Estimated by a model fitted to DFT

fluorite-structured CeO$_{2}$(110)/CoAl(110) interface by ML-r2SCAN+rVV10 (remark: this method failed a lab check: a work of adhesion's change between two substrates) -> ideal work of separation 1.6 J m⁻²
tetragonal BaTe$_{3}$(100)/tetragonal Pr$_{2}$O$_{2}$Te(101) interface by ML-r2SCAN+rVV10 -> ideal work of separation 0.6 J m⁻²
fcc Al(111)/cubic Mo$_{3}$Si(110) interface by ML-r2SCAN+rVV10 -> ideal work of separation 4.6 J m⁻²
trigonal TiTe$_{2}$(0001)/cubic ZnS(111)A interface by ML-r2SCAN+rVV10 (remark: this method failed a lab check: work of separation) -> ideal work of separation 0.3 J m⁻²